{"compound": "gadolinium gold gallium sulfide Gd8AuGa7S24", "space_group": "P-1, #2", "method": "ML-HSE06 hybrid DFT", "predicted E_gap [eV]": 1.00}
{"compound": "lanthanum niobium nitride LaNbN3", "space_group": "P2_1/c, #14", "method": "ML-HSE06 hybrid DFT", "predicted E_gap [eV]": 1.61}
{"compound": "BeAg2GeO4", "space_group": "I-4, #82", "method": "ML-GW (G0W0 from r2SCAN)", "predicted E_gap [eV]": 2.47}
{"compound": "Sn3K4B2IF17", "space_group": "P-6m2, #187", "method": "ML-HSE06 hybrid DFT", "predicted E_gap [eV]": 4.09}
{"compound": "cesium rubidium hafnium oxide Cs3RbHf2O6", "space_group": "Ama2, #40", "method": "ML-G0W0 from HSE06 with spin-orbit coupling", "predicted E_gap [eV]": 6.25}
{"compound": "Zn4TiGe2HfN8", "space_group": "P1, #1", "method": "ML-HSE06 hybrid DFT", "predicted E_gap [eV]": 3.72}
{"compound": "potassium sodium tantalum oxide KNaTa2O6", "space_group": "R3m, #160", "method": "ML-GW (G0W0 from r2SCAN)", "predicted E_gap [eV]": 4.21}
{"compound": "copper calcium oxide Cu3CaO4", "space_group": "Pmm2, #25", "method": "ML-HSE06 hybrid DFT", "predicted E_gap [eV]": 2.78}
{"compound": "Mo2Ag2SbS6", "space_group": "I-4, #82", "method": "ML-HSE06 hybrid DFT", "predicted E_gap [eV]": 0.07}
{"compound": "Na6Hf2Se7", "space_group": "C2/c", "method": "ML-HSE06 hybrid DFT", "predicted E_gap [eV]": 2.63}
{"compound": "Sr3Al2(HPO3)6", "space_group": "R-3", "method": "ML-HSE06 hybrid DFT", "predicted E_gap [eV]": 7.67}
{"compound": "barium iron phosphide BaFe4P12", "space_group": "Im-3, #204", "method": "ML-HSE06 hybrid DFT", "predicted E_gap [eV]": 0.00}
{"compound": "gallium hafnium oxide Ga2HfO5", "space_group": "Pnnm, #58", "method": "ML-DD-r2SCANH with spin-orbit coupling", "predicted E_gap [eV]": 6.30}
{"compound": "C15H13NO5", "space_group": "P1, #1", "method": "ML-HSE06 hybrid DFT", "predicted E_gap [eV]": 3.25}
{"compound": "Nb12Ge3Te8S12O4", "space_group": "R32, #155", "method": "ML-HSE06 hybrid DFT", "predicted E_gap [eV]": 0.26}
{"compound": "Ca4Pt4SeS3O24", "space_group": "P312", "method": "ML-HSE06 hybrid DFT", "predicted E_gap [eV]": 3.52}
{"compound": "francium potassium scandium bromide Fr2KScBr6", "space_group": "Fm-3m, #225", "method": "ML-HSE06 hybrid DFT", "predicted E_gap [eV]": 4.77}
{"compound": "Y9Sc3As4Se18S3", "space_group": "P-3m1", "method": "ML-HSE06 hybrid DFT", "predicted E_gap [eV]": 0.92}
{"compound": "P51Po", "space_group": "R3, #146", "method": "ML-HSE06 hybrid DFT", "predicted E_gap [eV]": 0.17}
{"compound": "Sc17Ir6ReO36", "space_group": "P1", "method": "ML-HSE06 hybrid DFT", "predicted E_gap [eV]": 2.22}
{"compound": "lanthanum oxide", "space_group": "R-3c, #167", "method": "ML-HSE06 hybrid DFT", "predicted E_gap [eV]": 5.20}
{"compound": "V2Se3S", "space_group": "P-6m2, #187", "method": "ML-HSE06 hybrid DFT", "predicted E_gap [eV]": 0.04}
{"compound": "strontium barium telluride Sr3BaTe4", "space_group": "Pm-3m, #221", "method": "ML-HSE06 hybrid DFT", "predicted E_gap [eV]": 2.37}
{"compound": "Pb25Zn7Se8S24", "space_group": "R3m", "method": "ML-HSE06 hybrid DFT", "predicted E_gap [eV]": 1.30}
{"compound": "silver phosphate", "space_group": "Cc, #9", "method": "ML-HSEsol", "predicted E_gap [eV]": 1.93}
{"compound": "Ba5P2O2", "space_group": "Ima2, #46", "method": "ML-HSE06 hybrid DFT", "predicted E_gap [eV]": 1.80}
{"compound": "CrLi2P2O7", "space_group": "P2_1, #4", "method": "ML-HSE06 hybrid DFT", "predicted E_gap [eV]": 4.20}
{"compound": "aluminum yttrium oxide Al4Y6O15", "space_group": "R3, #146", "method": "ML-HSE06 hybrid DFT", "predicted E_gap [eV]": 5.77}
{"compound": "CsEuGeO4", "space_group": "P21", "method": "ML-HSE06 hybrid DFT", "predicted E_gap [eV]": 3.55}
{"compound": "GaPo3I4", "space_group": "P1, #1", "method": "ML-DD-r2SCANH with spin-orbit coupling", "predicted E_gap [eV]": 1.29}
{"compound": "intermetallic BaCaZnBi2", "space_group": "P3m1, #156", "method": "ML-HSE06 hybrid DFT", "predicted E_gap [eV]": 0.24}
{"compound": "Ca2Zr3O8", "space_group": "R-3m", "method": "ML-GW (G0W0 from r2SCAN)", "predicted E_gap [eV]": 6.06}